Estimates, from a fitted model

# ML-estimated melting point [K]
HgBa3Se4: 1534
TaC2: 3143
Tl2SnGe2S6: 832
K4Na6Te5O20: 1185
Fe3SbO7 (R3m, #160): 1657
Ba2Pt5F24: 663
K3PtH5: 805
Rb3ScI6: 866
Na0.71Co0.75Zn0.25O2: 1107
K3LaBr6: 895
P4Sn7: 742
Sm26Ti8In9: 1211
IO (Fdd2, #43): 444
antimony(V) fluoride: 374
Te3AsOF15: 453
Tm3Be6Sb7: 1477
NiRh5: 1860
Ag0.35Bi0.4675La0.0825I2: 693
Er7Si: 1546
Cs9Zn4Cl17: 747
F2: 78.0
CsAuBr4: 566
Cs3PrBr6: 1035
K3LaI6: 825
Sr2IrNF4: 1411
germanous chloride: 415
OsC2 (Pmmn, #59): 2178